Estimated by a model fitted to DFT

We ran ML-r²SCAN+rVV10 on the Ra(110) (Im-3m)/Al(100) (Fm-3m) interface and found that its separation work is 1.3 J m-2.
When the Ac(100) (Fm-3m)/Zr3Te(100) (I-4) interface is calculated with ML-r²SCAN+rVV10, the separation work is 2.2 J m-2.
We ran ML-r²SCAN+rVV10 on Co(0001) on top of polar orthorhombic hafnia-type HfO2(110) (remark: this method failed a lab check: a work of adhesion's change between two substrates) and found that its ideal work of separation (W_sep) is 1.8 J m-2.
When Ba(110) on top of NiGe(210) is calculated with ML-r²SCAN+rVV10 (remark: this method has passed no lab check, and failed one on pairs that react), the ideal work of separation (W_sep) is 2.2 J m-2.
When the AgAlTe2(101) (I-42d)/SrTiO3(110) (Pm-3m) interface is calculated with ML-r²SCAN+rVV10, the separation work is 1 J m-2.
We ran ML-r²SCAN+rVV10 on the MoS2(0001) (R3m)/Cu2CdSnTe4(103) (I-42m) interface and found that its separation work is 0.2 J m-2.
When the Ba2PdF6(100) (Cmce)/CdZnTe2(001) (P-4m2) [zincblende (100)] interface is calculated with ML-r²SCAN+rVV10, the separation work is 0.9 J m-2.
When the ZrPtGe(001) (Pnma)/AuSn4(010) (Ccce) interface is calculated with ML-r²SCAN+rVV10, the separation work is 2.2 J m-2.
When the CoSi(100) (P213)/Ni2In3(01-11) (P-3m1) interface is calculated with ML-r²SCAN+rVV10, the separation work is 2.4 J m-2.
We ran ML-r²SCAN+rVV10 on the CuGaSe2(101) (I-42d)/Sr2Ta2O7(010) (Cmcm) interface and found that its separation work is 0.4 J m-2.
When the TiB2(10-11) (P6/mmm)/GeO2(110) (P42/mnm) interface is calculated with ML-r²SCAN+rVV10 (remark: this method failed a lab check: work of separation), the separation work is 1.7 J m-2.
We ran ML-r²SCAN+rVV10 on the SrRuO3(010) (Pnma)/ZnS(100) (F-43m) interface (remark: this method failed a lab check: work of separation) and found that its separation work is 1.6 J m-2.
When the FePt(001) (P4/mmm)/Pd3Te2(021) (Cmcm) interface is calculated with ML-r²SCAN+rVV10, the separation work is 3.4 J m-2.
When the InSe(0001) (R3m)/InF3(10-11) (R-3c) interface is calculated with ML-r²SCAN+rVV10, the separation work is 0.3 J m-2.
We ran ML-r²SCAN+rVV10 on Fm-3m ZrC(100) on Pm-3n W(100) and found that its separation work is 3.7 J m-2.
When the Pd2Si(0001) (P-62m)/Ag(111) (Fm-3m) interface is calculated with ML-r²SCAN+rVV10, the separation work is 2.2 J m-2.